Surrogate-model predictions

Task: estimate the ML-r2SCAN+rVV10 result for Ag(001) on top of MgCO3(10−14) (calcite type) (remark: this method failed a lab check: a work of adhesion's change between two substrates).
Answer: work of separation 0.47 J/m²

Q: What does ML-r2SCAN+rVV10 give for P-3m1 HfTe2(0001) on Pm-3m TmAu(100)?
A: The work of separation is 1.58 J/m².

Task: estimate the ML-r2SCAN+rVV10 result for trigonal ZrTe2(0001) grown on L21 Co2FeAl(111).
Answer: work of separation 2.18 J/m²

Task: estimate the ML-r2SCAN+rVV10 result for rhombohedral RbHoO2(0001) grown on tetragonal LaOBr(001).
Answer: work of separation 0.19 J/m²

Q: What does ML-r2SCAN+rVV10 give for orthorhombic Li2PdO2(011) grown on rhombohedral CuAlO2(11-20)?
A: The work of separation is 1.75 J/m².

Q: What does ML-r2SCAN+rVV10 give for Mo(110) on top of TiO2(001) (brookite structure) (remark: this method failed a lab check: a work of adhesion's change between two substrates)?
A: The work of separation is 2.27 J/m².

Task: estimate the ML-r2SCAN+rVV10 result for 1T'-MoTe2(001) grown on tetragonal Ti5Te4(110).
Answer: work of separation 0.36 J/m²

Q: What does ML-r2SCAN+rVV10 give for Fm-3m HoS(100) on P-4m2 AlInAs2(001) [zincblende (100)] (remark: this method failed a lab check: work of separation)?
A: The work of separation is 0.98 J/m².

Q: What does ML-r2SCAN+rVV10 give for I41md TaP(103) on P-3m1 Co2AlSi2(0001)?
A: The work of separation is 2.32 J/m².

Q: What does ML-r2SCAN+rVV10 give for cubic CdSe(110) grown on cubic C(100)?
A: The work of separation is 2.01 J/m².

Task: estimate the ML-r2SCAN+rVV10 result for P6/mmm YSi2(11-20) on Pnma SrCaGe(001) (remark: this method failed a lab check: work of separation).
Answer: work of separation 1.17 J/m²

Task: estimate the ML-r2SCAN+rVV10 result for tetragonal BaSe3(001) grown on anti-Ruddlesden–Popper Ca4Bi2O(001).
Answer: work of separation 0.63 J/m²

Q: What does ML-r2SCAN+rVV10 give for R-3m RbTbSe2(11-20) on R-3m Sr2NI(0001)?
A: The work of separation is 0.29 J/m².

Task: estimate the ML-r2SCAN+rVV10 result for pyrite-type PdSb2(110) grown on antifluorite Mg2Si(110) (remark: this method failed a lab check: work of separation).
Answer: work of separation 1.63 J/m²

Task: estimate the ML-r2SCAN+rVV10 result for Pm-3m PdCu3(110) on Pmmn Ag3Sn(100).
Answer: work of separation 2.63 J/m²

Task: estimate the ML-r2SCAN+rVV10 result for Heusler Co2FeGa(100) grown on tetragonal TaO2(110).
Answer: work of separation 2.08 J/m²